Estimated by a model fitted to DFT

Task: estimate the ML-r2SCAN+rVV10 result for Fm-3m Fe3Si(110) on P63/mmc Zr(0001).
Answer: work of separation 3.9 J/m²

Q: What does ML-r2SCAN+rVV10 give for P63/mmc Tl(10-10) on I4/m Ga2Te5(100) (remark: this method failed a lab check: work of separation)?
A: The work of separation is 0.5 J/m².

Task: estimate the ML-r2SCAN+rVV10 result for Ca(001) on BaO-ended BaZrO3(001) (cubic perovskite structure) (remark: this method failed a lab check: a work of adhesion's change between two substrates).
Answer: work of separation 0.6 J/m²

Task: estimate the ML-r2SCAN+rVV10 result for a cubic MgAg(110)/cubic AlP(100) stack (remark: this method failed a lab check: work of separation).
Answer: work of separation 1.3 J/m²

Task: estimate the ML-r2SCAN+rVV10 result for Fm-3m Pt(111) on P63/mcm Y5Si3(0001).
Answer: work of separation 4.1 J/m²

Q: What does ML-r2SCAN+rVV10 give for Co(0001) in contact with BaF2(111) (remark: this method failed a lab check: a work of adhesion's change between two substrates)?
A: The work of separation is 0.5 J/m².

Q: What does ML-r2SCAN+rVV10 give for R-3c AlF3(11-20) on F-43m BeS(110)?
A: The work of separation is 0.8 J/m².

Task: estimate the ML-r2SCAN+rVV10 result for Fm-3m ThO2(110) on Fm-3m NiO(100).
Answer: work of separation 1.1 J/m²